Approximate values from a learned model (not first-principles results).

[ML-r²SCAN on a learned potential's paths] Hf4CrC3P2 in P-3m1, C migration by the interstitial mechanism, path: the easiest: migration barrier = 1.32 eV
[ML-r²SCAN on a learned potential's paths] GaP in F-43m, #216, phosphorus diffusion via vacancies, ion charge: -3, path: the easiest: migration barrier = 2.11 eV
[ML-r²SCAN on a learned potential's paths] ZrTa in P21/c, Ta migration by the interstitial mechanism, path: the easiest: migration barrier = 0.43 eV
[ML-r²SCAN on a learned potential's paths] orthorhombic BaGeO3, barium diffusion via vacancies, ion charge: 2, path: the easiest: migration barrier = 0.93 eV
[ML-r²SCAN on a learned potential's paths] CaF2 in Fm-3m, #225, diffusion of interstitial fluorine, ion charge: -1, path: the easiest: migration barrier = 0.61 eV
[ML-r²SCAN+rVV10 on a learned potential's paths] Pb2Be2Bi2O in I4/mmm, #139, lead diffusion via vacancies, ion charge: 2, path: the easiest: migration barrier = 0.94 eV
[ML-HSE06 on a learned potential's paths] GaTi5S8 in C2/m, #12, gallium diffusion via vacancies, ion charge: 2, path: the easiest: migration barrier = 0.88 eV
[ML-r²SCAN+rVV10 on a learned potential's paths] Ag2Te in P-3m1, #164, silver diffusion via vacancies, path: the easiest: migration barrier = 0.17 eV
[ML-r²SCAN on a learned potential's paths] Na2Pd in I4/mmm, #139, palladium diffusion via vacancies, path: the easiest: migration barrier = 0.96 eV
[ML-r²SCAN on a learned potential's paths] Sm2MgSi2 in C222, #21, diffusion of interstitial magnesium, path: the easiest: migration barrier = 0.38 eV
[ML-HSE06 on a learned potential's paths] CuAu-ordered CuAlS2, copper diffusion via vacancies, ion charge: 1, path: the easiest: migration barrier = 0.81 eV
[ML-r²SCAN on a learned potential's paths] Cs3AlGe2O7 in C2/c, O migration by the vacancy mechanism, charge: -2, path: the easiest: migration barrier = 0.59 eV
[ML-r²SCAN on a learned potential's paths] Rh4Be3Al in Im-3m, #229, rhodium diffusion via vacancies, path: the easiest: migration barrier = 2.49 eV
[ML-HSE06 on a learned potential's paths] Cu2BiAlTe4 in I-42m, #121, copper diffusion via vacancies, ion charge: 1, path: the easiest: migration barrier = 0.70 eV
[ML-HSE06 on a learned potential's paths] ordered GeSb0.125As0.875 in R32, #155, germanium diffusion via vacancies, ion charge: 3, path: the easiest: migration barrier = 0.94 eV
[ML-r²SCAN+rVV10 on a learned potential's paths] Sc2SnS5 in C2/m, #12, diffusion of interstitial scandium, ion charge: 3, path: the easiest: migration barrier = 1.77 eV
[ML-HSE06 on a learned potential's paths] SrCdO2 in Cmcm, Sr migration by the vacancy mechanism, charge: 2, path: the easiest: migration barrier = 1.45 eV
[ML-r²SCAN on a learned potential's paths] Ba2GeO4 in I4/mmm, #139, barium diffusion via vacancies, ion charge: 2, path: the easiest: migration barrier = 1.86 eV
[ML-HSE06 on a learned potential's paths] MgSnP2 in I-42d, #122, magnesium diffusion via vacancies, ion charge: 2, path: the easiest: migration barrier = 1.01 eV
[ML-r²SCAN on a learned potential's paths] Y2InN in P63/mmc, #194, diffusion of interstitial nitrogen, path: the easiest: migration barrier = 1.05 eV
[ML-HSE06 on a learned potential's paths] Ca2PaN3 in Immm, Pa migration by the vacancy mechanism, charge: 3, path: the easiest: migration barrier = 3.01 eV
[ML-r²SCAN on a learned potential's paths] Zr3Be3C in Fd-3m, Be migration by the vacancy mechanism, path: the easiest: migration barrier = 1.54 eV
[ML-r²SCAN on a learned potential's paths] Pd5CrTe in P4/mmm, #123, tellurium diffusion via vacancies, path: the easiest: migration barrier = 2.00 eV
[ML-r²SCAN on a learned potential's paths] AgCu2F5 in P21/m, #11, silver diffusion via vacancies, ion charge: 2, path: the easiest: migration barrier = 0.40 eV